ML-r2SCAN+rVV10 with HSE06 band edges predicts that GeSe(100) (Pnma) with a KLuS2(10-14) (R-3m) overlayer has a valence offset (film less substrate) of -1.05 eV. ML-r2SCAN+rVV10 with HSE06 band edges predicts that Fm-3m LiI(100) on P4/nmm ThOSe(001) has a valence offset (film less substrate) of -0.21 eV. ML-r2SCAN+rVV10 with HSE06 band edges predicts that MgGeP2(110) (I-42d) with a Sb2Te3(0001) (R-3m) overlayer has a valence offset (film less substrate) of 0.60 eV. ML-r2SCAN+rVV10 with HSE06 band edges gives KH(100) (Fm-3m) with a ZnFe2O4(100) (Fd-3m) overlayer a valence offset (film less substrate) of -0.67 eV. ML-r2SCAN+rVV10 with HSE06 band edges gives P21/c Ba2Bi2O5(100) on P21/c TaON(100) a valence offset (film less substrate) of 0.32 eV. ML-r2SCAN+rVV10 with HSE06 band edges gives LaP(100) (Fm-3m) with an AgGaTe2(101) (I-42d) overlayer a valence offset (film less substrate) of -0.25 eV. ML-r2SCAN+rVV10 with HSE06 band edges gives CdS(100) (F-43m) with a CaZrO3(100) (Pnma) overlayer a valence offset (film less substrate) of -1.57 eV. ML-r2SCAN+rVV10 with HSE06 band edges gives NiBr2(0001) (R-3m) with a La4O4Se3(100) (Amm2) overlayer a valence offset (film less substrate) of 1.89 eV. ML-r2SCAN+rVV10 with HSE06 band edges gives Ba2CaWO6(110) (I4/m) with a TlCl(100) (Pm-3m) overlayer a valence offset (film less substrate) of 1.39 eV. ML-r2SCAN+rVV10 with HSE06 band edges gives BP(100) (F-43m) with a SrS(100) (Fm-3m) overlayer a valence offset (film less substrate) of -1.83 eV. ML-r2SCAN+rVV10 with HSE06 band edges predicts that P63/mmc WS2(0001) on Fm-3m K2Te(111) has a valence offset (film less substrate) of -0.74 eV. ML-r2SCAN+rVV10 with HSE06 band edges predicts that Fm-3m Rb2PtCl6(100) on Fd-3m ZnGa2O4(100) has a valence offset (film less substrate) of 0.95 eV. ML-r2SCAN+rVV10 with HSE06 band edges gives Pnma Cd2GeAs4(100) on Fm-3m PbTe(110) a valence offset (film less substrate) of 0.19 eV. ML-r2SCAN+rVV10 with HSE06 band edges predicts that Ge2Sb2Te5(0001) (P-3m1) with a CsCuO(110) (Cmcm) overlayer has a valence offset (film less substrate) of 0.02 eV. ML-r2SCAN+rVV10 with HSE06 band edges predicts that Fm-3m K2Te(111) on P-4m2 InGaSb2(100) [zincblende (110)], fit 2 has a valence offset (film less substrate) of -0.77 eV. ML-r2SCAN+rVV10 with HSE06 band edges predicts that Ba2ZnN2(001) (I4/mmm) with a MgSb2O6(100) (P42/mnm) overlayer has a valence offset (film less substrate) of -3.01 eV.